ML estimates for real and hypothetical materials (not calculations)

[ML-r2SCAN] Y2NiPtGa4 (Amm2): average elastic wave velocity vm = 3.0 km s⁻¹
[ML-r2SCAN] Ti2MoAl (#123): average elastic wave velocity vm = 3.8 km s⁻¹
[ML-r2SCAN] La4Cu2F (#139): average elastic wave velocity vm = 1.9 km s⁻¹
[ML-r2SCAN] Mg8Zn3Ga3Ag4 (#6): average elastic wave velocity vm = 2.5 km s⁻¹
[ML-r2SCAN] Er2Mn (#62): average elastic wave velocity vm = 2.0 km s⁻¹
[ML-r2SCAN] GeOsN (#62): average elastic wave velocity vm = 3.7 km s⁻¹
[ML-r2SCAN] Y2Ag3 (Cmce): average elastic wave velocity vm = 1.9 km s⁻¹
[ML-r²SCAN+rVV10] ordered Sb2Se2.25S0.75 (#2): average elastic wave velocity vm = 1.8 km s⁻¹
[ML-r²SCAN+rVV10] Y5SSe5 (#12): average elastic wave velocity vm = 3.2 km s⁻¹
[ML-r²SCAN+U] Sr3La2Fe2Ti3O15 (#65): average elastic wave velocity vm = 4.8 km s⁻¹
[ML-r2SCAN] Gd3Y3Co2Cu2 (#12): average elastic wave velocity vm = 1.9 km s⁻¹
[ML-r2SCAN] Fe2Cr3Rh3 (#62): average elastic wave velocity vm = 3.4 km s⁻¹
[ML-r2SCAN] Sc5Nb3N8 (#166): average elastic wave velocity vm = 6.0 km s⁻¹
[ML-r2SCAN] LaAlMoO6 (P312): average elastic wave velocity vm = 3.6 km s⁻¹
[ML-r2SCAN] Na2TiO3 (Cc): average elastic wave velocity vm = 3.5 km s⁻¹
[ML-r2SCAN] NbFeCuIn (#216): average elastic wave velocity vm = 2.9 km s⁻¹
[ML-r2SCAN] Cr5Tl2C3 (R-3m): average elastic wave velocity vm = 3.1 km s⁻¹
[ML-r2SCAN] Ti6CoAc2 (#189): average elastic wave velocity vm = 2.3 km s⁻¹
[ML-r2SCAN] Y6RuSe5 (#12): average elastic wave velocity vm = 3.0 km s⁻¹
[ML-r²SCAN+rVV10] C8H8HfO9Pr (#2): average elastic wave velocity vm = 2.4 km s⁻¹
[ML-r2SCAN] Zn2In3CuNi3F18 (#1): average elastic wave velocity vm = 2.5 km s⁻¹
[ML-r2SCAN] Sc3AuO (#127): average elastic wave velocity vm = 3.6 km s⁻¹
[ML-r²SCAN+U] KSrZnAsO6 (#1): average elastic wave velocity vm = 2.8 km s⁻¹
[ML-r2SCAN] Nb2VTe4 (#12): average elastic wave velocity vm = 2.7 km s⁻¹
[ML-r2SCAN] DyZrPb (P4/nmm): average elastic wave velocity vm = 2.2 km s⁻¹
[ML-r2SCAN] In2CoPt (#107): average elastic wave velocity vm = 2.2 km s⁻¹
[ML-r2SCAN] V6ZnSb2 (#189): average elastic wave velocity vm = 3.2 km s⁻¹
[ML-r2SCAN] Zr10NiSnAs4 (#97): average elastic wave velocity vm = 3.4 km s⁻¹
[ML-r2SCAN] Y4IrAg3 (P4/mmm): average elastic wave velocity vm = 2.2 km s⁻¹
[ML-r2SCAN] Ti4InCoSi4Mo2 (#44): average elastic wave velocity vm = 4.4 km s⁻¹
[ML-r2SCAN] Ga2Al2Ge (#71): average elastic wave velocity vm = 2.1 km s⁻¹
[ML-r2SCAN] Ru4SnC2B (P-6m2): average elastic wave velocity vm = 3.8 km s⁻¹